Estimates for ideal, clean interfaces

surrogate r2SCAN+rVV10 gives orthorhombic VB(111) deposited on rhombohedral RbDyO$_{2}$(10$\bar{1}$1) (remark: this method failed a lab check: work of separation) a work of interfacial separation of 0.7 J/m².
surrogate r2SCAN+rVV10 gives cubic Nb$_{3}$Ge(111) deposited on monoclinic TaSb$_{2}$(10$\bar{1}$) a work of interfacial separation of 2.4 J/m².
surrogate r2SCAN+rVV10 predicts that orthorhombic Ba$_{2}$ZnAs$_{2}$(010) deposited on cubic antiperovskite Ca$_{3}$PN(100) has a work of interfacial separation of 0.7 J/m².
surrogate r2SCAN+rVV10 gives D019 Ti$_{3}$Al(0001) deposited on cubic ThO$_{2}$(110) (remark: this method failed a lab check: work of separation) a work of interfacial separation of 1.6 J/m².
surrogate r2SCAN+rVV10 predicts that cubic Ti$_{2}$C(111) deposited on rhombohedral B$_{6}$P(0001) (remark: this method failed a lab check: work of separation) has a work of interfacial separation of 5.9 J/m².
surrogate r2SCAN+rVV10 predicts that rhombohedral PdCoO$_{2}$(01$\bar{1}$2) deposited on cubic HfC(100) has a work of interfacial separation of 1.5 J/m².
surrogate r2SCAN+rVV10 gives hexagonal Tc(10$\bar{1}$0) deposited on rhombohedral RbSmSe$_{2}$(10$\bar{1}$4) (remark: this method failed a lab check: work of separation) a work of interfacial separation of 1.6 J/m².
surrogate r2SCAN+rVV10 gives hexagonal TiB$_{2}$(10$\bar{1}$2) deposited on cubic AgCl(100) (remark: this method failed a lab check: work of separation) a work of interfacial separation of 2.4 J/m².
surrogate r2SCAN+rVV10 gives hexagonal Re(10$\bar{1}$0) deposited on rhombohedral HgIn(01$\bar{1}$2) a work of interfacial separation of 2.7 J/m².
surrogate r2SCAN+rVV10 predicts that cubic ScAl$_{3}$(100) deposited on orthorhombic CaCl$_{2}$(010) (remark: this method failed a lab check: work of separation) has a work of interfacial separation of 0.7 J/m².
surrogate r2SCAN+rVV10 predicts that monoclinic Ni$_{3}$Sn$_{4}$(20$\bar{1}$) deposited on tetragonal YPO$_{4}$(100) (remark: this method failed a lab check: work of separation) has a work of interfacial separation of 0.5 J/m².
surrogate r2SCAN+rVV10 gives trigonal Zr$_{5}$Te$_{6}$(10$\bar{1}$1) deposited on orthorhombic FeSe$_{2}$(101) (remark: this method failed a lab check: work of separation) a work of interfacial separation of 0.8 J/m².
surrogate r2SCAN+rVV10 predicts that a film of Nb3Ge(111) (Pm-3n) on BaSnF6(11-20) (R-3) (remark: this method failed a lab check: work of separation) has a work of interfacial separation of 1.3 J/m².
surrogate r2SCAN+rVV10 gives trigonal SrMg$_{2}$Sb$_{2}$(0001) deposited on hexagonal MnTe(0001) a work of interfacial separation of 0.5 J/m².
surrogate r2SCAN+rVV10 predicts that B1 MgO(100) deposited on sodalite-type Ca$_{4}$Al$_{6}$O$_{13}$(100) has a work of interfacial separation of 0.8 J/m².
surrogate r2SCAN+rVV10 gives antifluorite Rh$_{2}$P(100) deposited on monoclinic HfSe$_{3}$(001) (remark: this method failed a lab check: work of separation) a work of interfacial separation of 2 J/m².
surrogate r2SCAN+rVV10 gives hexagonal LiPd(10$\bar{1}$0) deposited on cubic ScAl$_{3}$(100) a work of interfacial separation of 3.6 J/m².
surrogate r2SCAN+rVV10 gives I4/mcm Cr5B3(112) on R-3m MoB2(10-14) a work of interfacial separation of 5.5 J/m².
surrogate r2SCAN+rVV10 predicts that cubic CsPbCl$_{3}$(100) deposited on PbFCl-type LaSF(001) has a work of interfacial separation of 0.6 J/m².
surrogate r2SCAN+rVV10 gives TiSi$_{2}$(021) (Cmcm) deposited on cubic LuRh$_{2}$(100) a work of interfacial separation of 4 J/m².
surrogate r2SCAN+rVV10 gives orthorhombic Ni$_{2}$Si(100) deposited on fcc Cu(110) a work of interfacial separation of 4 J/m².
surrogate r2SCAN+rVV10 gives cubic LaS(100) deposited on ε-Cu$_{15}$Si$_{4}$(100) a work of interfacial separation of 1.7 J/m².
surrogate r2SCAN+rVV10 predicts that antifluorite Rh$_{2}$P(110) deposited on cubic TaN(100) has a work of interfacial separation of 2.9 J/m².
surrogate r2SCAN+rVV10 gives AlB2-type YbSi$_{2}$(10$\bar{1}$1) deposited on orthorhombic Y$_{3}$Ge$_{4}$(001) a work of interfacial separation of 2.1 J/m².
surrogate r2SCAN+rVV10 predicts that Fddd Ag2SeO4(001) on R-3m Ba3V2O8(0001) has a work of interfacial separation of 0.5 J/m².
surrogate r2SCAN+rVV10 predicts that hexagonal Nb$_{2}$GaC(0001) deposited on cubic AgBr(100) (remark: this method failed a lab check: work of separation) has a work of interfacial separation of 2.2 J/m².
surrogate r2SCAN+rVV10 predicts that trirutile ZnSb$_{2}$O$_{6}$(101) deposited on cubic TiNiSn(110) has a work of interfacial separation of 2.5 J/m².
surrogate r2SCAN+rVV10 predicts that orthorhombic Nb$_{2}$C(100) deposited on hexagonal BeO(10$\bar{1}$0) (remark: this method failed a lab check: work of separation) has a work of interfacial separation of 1.4 J/m².
surrogate r2SCAN+rVV10 predicts that R-3m RbHoS2(0001) on P4/nmm LaOCl(001) has a work of interfacial separation of 0.2 J/m².
surrogate r2SCAN+rVV10 predicts that Cu3Au-type HfIr$_{3}$(100) deposited on AlB2-type ThNi$_{2}$(10$\bar{1}$1) has a work of interfacial separation of 4.8 J/m².
surrogate r2SCAN+rVV10 predicts that P-6m2 ZrTe(10-10) on P4mm PbTiO3(210) (remark: this method failed a lab check: work of separation) has a work of interfacial separation of 0.6 J/m².
surrogate r2SCAN+rVV10 predicts that trigonal Ti$_{6}$O(10$\bar{1}$0) deposited on monoclinic MgWO$_{4}$(010) (remark: this method failed a lab check: work of separation) has a work of interfacial separation of 2.5 J/m².